Approximate values: calculated results with some random noise added.

In the approximate HSE06 hybrid DFT description of a vacancy of O next to interstitial H in hexagonal La2O3 (P-3m1) (remark: a level of v_O(-1) may be missing), the binding energy (V(O)′ + H(i)′ -> (V(O)-H(i))′′, energy cost of separating the pair) is about 0.62 eV.
For the N-N pair (NO–NO) in ordered Hf0.5Zr0.5O2 (Pc, #7, chemically ordered alloy), the approximate HSE06 hybrid DFT binding energy (N(O)^× + N(O)^• -> (N(O)-N(O))^•, energy cost of separating the pair) is 2.42 eV.
Turning to the Mo-O pair (Mo(In)–O(i)) in bixbyite In2O3, the approximate PBE0 binding energy (Mo(In)^••• + O(i)^× -> (Mo(In)-O(i))^•••, energy cost of separating the pair) amounts to 0.23 eV.
Turning to the vacancy-H pair (V(Zr)–H(i)) in ordered Hf0.5Zr0.5O2 (Pc, #7, chemically ordered alloy) (remark: v_Zr–H_i(-5) may not be converged; v_Zr can rearrange into a lower defect), the approximate PBE0 binding energy (V(Zr)′′′′ + H(i)′ -> (V(Zr)-H(i))′′′′′, energy cost of separating the pair) amounts to about 0.52 eV.
For a system consisting of the Mg-O pair (Mg(Si)–O(i)) in β-Si3N4 (P63/m, #176) (remark: Mg_Si–O_i(0) can rearrange into a lower defect; Mg_Si–O_i can rearrange into a lower defect), the approximate HSE06 hybrid DFT binding energy (Mg(Si)^× + O(i)^× -> (Mg(Si)-O(i))^×, energy cost of separating the pair) is 1.13 eV.
Within approximate HSE06 hybrid DFT, the binding energy (EF at midgap, energy cost of separating the pair) for the Sc-O pair (Sc(Si)–O(i)) in 4H-SiC comes to about 1.09 eV.
The binding energy (C(Si)^× + V(N)′ -> (C(Si)-V(N))′, energy cost of separating the pair) for the C-vacancy pair (CSi–VN) in beta-Si3N4 (remark: C_Si–v_N can rearrange into a lower defect), according to approximate r2SCAN meta-GGA, is about 1.90 eV.
The value we adopt for the approximate PBE0 binding energy (Ge(Si)^× + Si(N)^• -> (Ge(Si)-Si(N))^•, energy cost of separating the pair) of the Ge-Si pair (GeSi–SiN) in β-Si3N4 (remark: Ge_Si–Si_N(+1) can rearrange into a lower defect; the host may rearrange around Ge_Si–Si_N(+1); Ge_Si–Si_N can rearrange into a lower defect) is 0.42 eV.
In the case of Hf on Al's site next to Hf on Al's site in wurtzite AlN (P63mc), the binding energy (Hf(Al)^• + Hf(Al)^• -> (Hf(Al)-Hf(Al))^••, energy cost of separating the pair) from approximate PBE0 is -0.55 eV.
Within approximate HSE06 hybrid DFT, the binding energy (EF at midgap, energy cost of separating the pair) for the N-N pair (NO–NO) in monoclinic Ga2O3 comes to 2.02 eV.
Approximate HSE06 hybrid DFT | the Be-vacancy pair (BeGa–VGa) in monoclinic Ga2O3 (remark: Be_Ga–v_Ga(+1) can rearrange into a lower defect; a lower state of Be_Ga–v_Ga(+1) may be missing; Be_Ga–v_Ga can rearrange into a lower defect; v_Ga(+1) can rearrange into a lower defect; the host may rearrange around v_Ga(+1); v_Ga can rearrange into a lower defect) | binding energy (Be(Ga)^× + V(Ga)^• -> (Be(Ga)-V(Ga))^•, energy cost of separating the pair) | about 0.5 eV
Within approximate HSE06 hybrid DFT, the binding energy (C(Ga)^• + Cd(Ga)′ -> (C(Ga)-Cd(Ga))^×, energy cost of separating the pair) for C on Ga's site next to Cd on Ga's site in wurtzite GaN (P63mc) comes to 1.3 eV.
Within approximate r2SCAN meta-GGA, the binding energy (Al(La)^• + Si(La)^• -> (Al(La)-Si(La))^••, energy cost of separating the pair) for the Al-Si pair (AlLa–SiLa) in hexagonal La2O3 (P-3m1, #164) comes to about -0.28 eV.
Property: binding energy (C(N)^• + Mg(Al)′ -> (C(N)-Mg(Al))^×, energy cost of separating the pair); system: the C-Mg pair (CN–MgAl) in AlN; approximate HSE06 hybrid DFT value: about 0.91 eV.
